Estimates from a network trained on simulations for materials that may not exist (not first-principles results):

In7AlSb8 (F-43m) / ML-HSE06 with spin-orbit coupling / estimated band gap 0.33 eV